# Output of a DFT surrogate for possibly hypothetical materials

[an ML model of a dielectric-dependent hybrid + spin-orbit coupling] β-Al₀.₇₅In₀.₅Ga₀.₇₅O₃/β-Ga₂O₃ heterojunction on a (010) β-Al₀.₂₅In₀.₅Ga₁.₂₅O₃ substrate (remark: this method failed a lab check): VBM of the first layer relative to the second layer = -0.04 eV
[an ML model of a dielectric-dependent hybrid + spin-orbit coupling] β-Al₀.₇₅In₀.₂₅GaO₃/β-Al₀.₅In₀.₂₅Ga₁.₂₅O₃ heterojunction on a (010) β-Al₁.₂₅Ga₀.₇₅O₃ substrate (remark: this method failed a lab check): VBM of the first layer relative to the second layer = -0.08 eV